BaAl2Se4 (space group I-4), (110) surface, from the bulk band edges
functional: ML-r2SCAN+rVV10
ionization energy: 6.01 eV

C$_{16}$H$_{15}$N$_3$O (1 0 $\bar{2}$) (space group P$\bar{1}$), from the bulk band edges
functional: ML-HSE
ionization energy: 5.68 eV

BaTl$_2$MnS$_5$ (1 1 2) (space group I4/mcm), from the bulk band edges
functional: ML-r²SCAN
ionization energy: 5.06 eV

C9H8ClCoN3O3 (space group Cc), (010) surface, from the bulk band edges
functional: ML-r²SCAN
ionization energy: 5.54 eV

AgBS$_2$ (1 3 0) (space group Cc), from the bulk band edges
functional: ML-HSE
ionization energy: 6.28 eV

MgZnSe$_2$ (1 0 2) (space group I$\bar{4}$2d), from the bulk band edges
functional: ML-HSE
ionization energy: 6.61 eV

MgPtO$_3$ (11$\bar{2}$3) (space group R3c), from the bulk band edges
functional: ML-HSE
ionization energy: 7.35 eV

Hf$_{23}$Ti$_8$MoO$_{64}$ (1 3 2) (space group Cm), from the bulk band edges
functional: ML-r²SCAN
ionization energy: 5.73 eV

Ba$_2$UAs$_3$ (0 1 0) (space group C2/m), from the bulk band edges
functional: ML-HSE
ionization energy: 3.71 eV

AcGaO$_3$ (1 1 0) (space group Pnma), from the bulk band edges
functional: ML-r²SCAN
ionization energy: 6.12 eV

scheelite-type HfGeO$_4$ (1 1 4), from the bulk band edges
functional: ML-HSE
ionization energy: 8.83 eV

La$_3$V$_4$Zn$_3$B$_9$O$_{31}$ (1 2 $\bar{1}$) (space group Pm), from the bulk band edges
functional: ML-HSE
ionization energy: 8.43 eV

Li$_2$CoGeO$_4$ (1 0 0) (space group Pna2$_1$), from the bulk band edges
functional: ML-HSE
ionization energy: 6.56 eV

LiTaO2 (space group P63/mmc), (10-10) surface, from the bulk band edges
functional: ML-r²SCAN
ionization energy: 3.83 eV

Nd$_2$ZnS$_4$ (1 1 0) (space group Ama2), from the bulk band edges
functional: ML-r2SCAN+rVV10
remark: 4f levels left out
ionization energy: 6.29 eV

Al$_2$S$_3$ (0 0 1) (space group C2/m), from the bulk band edges
functional: ML-HSE
ionization energy: 7.02 eV